Compound, Space group, Case, Method, IP [eV]
Ag2PbSe3O9(001) surface, No. 9, -, ML-r2SCAN, 5.81
LiSbO3 (lithium metaantimonate), No. 161, (0001) facet, ML-r2SCAN, 6.61